Rough figures, taken from calculations and perturbed at random.

For a system consisting of P on C's site next to Si on C's site in 4H-SiC (P63mc), the approximate r2SCAN lowest energy found relative to the nearest pair (charge +1, 4.35 Å apart) is about 0.13 eV.
For the hole barrier from the lower sheet into the upper of BiI<sub>3</sub>/In2Se3-oct bilayer (remark: this method failed a lab check: barrier for holes), approximate r2SCAN+rVV10 with HSE06 band edges yields 0.2 eV.
The approximate r2SCAN+rVV10 result for the work of separation of hexagonal WC(10-10) deposited on cubic GaN(100) (remark: this method failed a lab check: work of separation) is about 4.0 J/m².
We report the approximate r2SCAN migration barrier (along [0 1 0]) for H migration by the interstitial mechanism in Si2N2O (Cmc21, orthorhombic, charge -1) as 0.7 eV.
The approximate HSE06 number for the partition energy (inside In0.25Ga0.75As less inside GaAs) of substitutional C on the As site at the In<sub>0.25</sub>Ga<sub>0.75</sub>As/GaAs(001) interface (1.56×10¹⁴ per cm²) is -0.11 eV.
Modelling the interface of Si<sub>0.75</sub>Ge<sub>0.25</sub> grown on (001) silicon (remark: the alloy is an ordered stand-in) with approximate HSE06, one finds that the valence band offset (Si0.75Ge0.25 less Si) is about 0.19 eV.
This section concerns Te migration by the vacancy mechanism in GaAs (F-43m, zinc-blende, on As's site, paired with a vacancy of As, charge -2), whose top of the highest hop in which the guest moves in approximate HSE06 is about 3.25 eV.
If approximate HSE06 is used for diffusion of Ga-site Ti via Ga vacancies in gallium(III) phosphide (F-43m, No. 216, zinc-blende, q=-2), the resulting top of the highest hop in which the guest moves is 0.73 eV.
Question: For nitrogen occupying Ge or Si lattice sites at the interface of Si<sub>0.5</sub>Ge<sub>0.5</sub> on (110)-oriented silicon (1.19×10¹⁴ per cm²) (remark: another sort of site lies lower; the alloy is an ordered stand-in), what is the segregation energy (from the interior of Si0.5Ge0.5) in approximate HSE06? Answer: 0.0 eV.
If approximate HSE06 is used for interstitial H next to interstitial H in 4H-SiC (P63mc), the resulting metastable transition level below conduction band (-1/-2) is 1.6 eV.
